Output of a DFT surrogate for known or invented materials.

ML-HSE06 with spin–orbit coupling predicts that InAs0.6875P0.3125/CdSe0.9375Te0.0625 on GaAs(001) (remark: this method failed a lab check) has a hole barrier from the first layer into the second of 0.59 eV. ML-HSE06 with spin–orbit coupling predicts that the GaAs<sub>1−x</sub>Sb<sub>x</sub> (x = 0.625)/Al<sub>0.9375</sub>Ga<sub>0.0625</sub>As<sub>0.625</sub>Sb<sub>0.375</sub> interface grown on InP(001) (remark: this method failed a lab check) has a hole barrier from the first layer into the second of 0.62 eV. ML-HSE06 with spin–orbit coupling gives the Ge/Hg<sub>0.1875</sub>Zn<sub>0.8125</sub>S<sub>0.375</sub>Se<sub>0.625</sub> interface grown on In<sub>0.25</sub>Al<sub>0.75</sub>As(001) (remark: this method failed a lab check) a hole barrier from the first layer into the second of 1.36 eV. ML-HSE06 with spin–orbit coupling gives In0.5625Ga0.4375As/In0.75Al0.25P on Al0.0625Ga0.9375As(110) (remark: this method failed a lab check) a hole barrier from the first layer into the second of 0.71 eV. ML-HSE06 with spin–orbit coupling gives the In<sub>x</sub>Ga<sub>1−x</sub>P (x = 0.75)/GaAs interface grown on InP(001) (remark: this method failed a lab check) a hole barrier from the first layer into the second of -0.51 eV. ML-HSE06 with spin–orbit coupling predicts that the In<sub>0.4375</sub>Al<sub>0.25</sub>Ga<sub>0.3125</sub>As<sub>0.5</sub>P<sub>0.5</sub>/In<sub>x</sub>Al<sub>1−x</sub>P (x = 0.75) interface grown on GaAs<sub>0.875</sub>P<sub>0.125</sub>(001) (remark: this method failed a lab check) has a hole barrier from the first layer into the second of 0.24 eV. ML-HSE06 with spin–orbit coupling predicts that the In<sub>0.25</sub>Al<sub>0.125</sub>Ga<sub>0.625</sub>N/Al<sub>x</sub>Ga<sub>1−x</sub>N (x = 0.125) interface grown on GaN(10−10) (remark: this method failed a lab check) has a hole barrier from the first layer into the second of 0.21 eV. ML-HSE06 with spin–orbit coupling predicts that the In<sub>x</sub>Ga<sub>1−x</sub>Sb (x = 0.4375)/In<sub>x</sub>Ga<sub>1−x</sub>Sb (x = 0.1875) interface grown on GaSb(001) (remark: this method failed a lab check) has a hole barrier from the first layer into the second of 0.08 eV. ML-HSE06 with spin–orbit coupling gives AlAs0.3125Sb0.6875/InP on GaAs(001) (remark: this method failed a lab check) a hole barrier from the first layer into the second of 0.77 eV. ML-HSE06 with spin–orbit coupling predicts that the MgSe<sub>1−x</sub>Te<sub>x</sub> (x = 0.3125)/In<sub>0.625</sub>Al<sub>0.1875</sub>Ga<sub>0.1875</sub>As<sub>0.5</sub>Sb<sub>0.5</sub> interface grown on In<sub>0.625</sub>Al<sub>0.375</sub>As(001) (remark: this method failed a lab check) has a hole barrier from the first layer into the second of -1.55 eV. ML-HSE06 with spin–orbit coupling predicts that AlAs0.6875Sb0.3125/In0.6875Al0.3125As on InP(001) (remark: this method failed a lab check) has a hole barrier from the first layer into the second of 0.01 eV. ML-HSE06 with spin–orbit coupling gives the Si<sub>0.0625</sub>Ge<sub>0.84375</sub>Sn<sub>0.09375</sub>/AlP<sub>1−x</sub>Sb<sub>x</sub> (x = 0.125) interface grown on GaAs(001) (remark: this method failed a lab check) a hole barrier from the first layer into the second of 1.33 eV.